None of the values below was calculated or measured; each is a machine-learned estimate of what the named method would yield. Some random noise has been added.

Note that the estimated r²SCAN segregation energy (negative when the best interface site is more stable than a site inside the semiconductor) for the Lu₃Si₅ (AlB2 type with ordered vacancies)/Ge(111) heterointerface hosting one O atom in an interstitial position (remark: an idealized interface) is -3.3 eV.
Entry for Cu(111) bonded to WO₃(010) with a sheet density of 9.0e14 F atoms per cm² in between (remark: this method failed a lab check: a work of adhesion's change between two substrates): estimated r2SCAN+rVV10 relaxed work of separation (impurity left on the energetically preferred surface) = 0.6 J m⁻².
For reference, the estimated r2SCAN+rVV10 work of adhesion (energy per area to part the interface into relaxed surfaces, leaving the impurity where the energy is lower) for Mo₂C(111) covered first with 5.4 F atoms per square nanometre and then with Bi(0001) (remark: this method has passed no lab check, and failed one on pairs that react) is 0.85 J m⁻².
The estimated HSE number for the neutral-interstitial binding energy of Si (silicon) containing S at an interstitial site attached to a vacancy whose nearest neighbours include one Mg is about 4.65 eV.
We report the estimated r2SCAN+rVV10 relaxed interfacial work of separation for the Bi(0001)-on-Ti₂N(111) interface carrying Cr at a coverage of 2.00 ML (remark: this method has passed no lab check, and failed one on pairs that react) as about 2.31 J m⁻².
The estimated HSE functional places the pairing energy (isolated defects minus complex) for neutral defects for a pair made of an In substitutional on Al and a Li substitutional on Al (InAl–LiAl) in wurtzite AlN at about 0.5 eV.
